Read every value below as a machine-learned estimate of what the stated method would give, not as a calculation or measurement. Some random noise has been added.

Turning to a layer of ruthenium aluminide (110) on a substrate of baddeleyite-type zirconia(111) with N impurities at 1.0e15 cm⁻² sandwiched between them (remark: this method failed a lab check: a work of adhesion's change between two substrates), the ML-r2SCAN+rVV10 work of separation (relaxed, with the impurity staying on whichever surface gives the lower energy) amounts to 0.9 J/m2.
Checked the ML-DFT-r2SCAN separation energy per unit area (after relaxation, impurity kept on the side that minimizes the energy) for the thallium(0001)-on-α-cristobalite-type silica(001) interface carrying 2.5e14 F atoms per square centimetre (remark: not checked against measurements) and got about 1.28 J/m2.
We consider interstitial Zn at the lanthanum/silicon(111) interface (remark: an idealized interface), for which the ML-DFT-r2SCAN segregation energy (best interface site versus semiconductor bulk, negative values favour pile-up) is about -2.4 eV.
Modelling the rhodium(111)/β-gallia-type gallium oxide (100) junction incorporating 5.7e14 atoms/cm² of B (remark: not checked against measurements) with ML-DFT-r2SCAN, one finds that the work of adhesion (energy per area to part the interface into relaxed surfaces, leaving the impurity where the energy is lower) is 0.9 J/m2.
This section concerns bismuth(0001) on nickel monosilicide (011) with 9.1 atoms/nm² of Cl where the two meet (remark: not checked against measurements), whose work of adhesion (energy per area to part the interface into relaxed surfaces, leaving the impurity where the energy is lower) in ML-DFT-r2SCAN is about 0.0 J/m2.
System: the (In_{Si} + Re_{Ge}) complex in zinc-blende Si0.5Ge0.5 (ordered alloy phase); functional: ML-DFT-HSE06; E_bind (positive if bound) for neutral defects: -0.4 eV.
At the ML-DFT-r2SCAN level, the work of adhesion (energy per area to part the interface into relaxed surfaces, leaving the impurity where the energy is lower) for chromium(110) on Ta-terminated tungsten carbide-type tantalum nitride (0001) with O impurities at 1.0e15 cm⁻² where the two meet (remark: not checked against measurements) is 1.7 J/m2.
ML-DFT-r2SCAN puts the interface segregation energy (referenced to the dopant inside the semiconductor, negative if the best interface site attracts it) for a single C atom replacing Si at the interface between Zr₅Ge₃ (Mn5Si3 type) and silicon(110) (remark: an idealized interface) at about -1.7 eV.
In this work, the binding energy (positive if they attract) (between neutral defects) for a nearest-neighbor Al_i–Cu_i pair in anatase titania (I41/amd) at the ML-DFT-HSE06 level is about 0.0 eV.
